Machine-learning estimates, not calculations

With ML-r2SCAN+rVV10, we obtain for a hexagonal Zr$_5$Si$_3$(10-10)/hexagonal MoSe$_2$(0001) stack (remark: this method failed a lab check: work of separation) an interfacial work of separation of 1.61 J m-2.
With ML-r2SCAN+rVV10, we obtain for Ca(001) on TaN-ended TaN(0001) (ε-TaN structure) (remark: this method has passed no lab check, and failed one on pairs that react) an interfacial work of separation of 3.05 J m-2.